Within ML-r2SCAN, a (10-2)-oriented monoclinic GaNa3S3 surface [P21/c] is found to have an ionization potential of 4.7 eV.
Within ML-r2SCAN with HSE06's shift, amorphous Al79Si11Hf10 oxide (remark: a learned potential made the glass; this method failed a lab check) is found to have an estimated E_g (Tauc) of 6.0 eV.
Within ML-r2SCAN, a-(TiO2)0.649(Al2O3)0.25(Bi2O3)0.101 (remark: a learned potential made the glass) is found to have a dielectric constant κ (static) of 21.
Within ML-r2SCAN+rVV10, orthorhombic GaKTe3 [Imma] is found to have a modulus of rigidity of 8 GPa.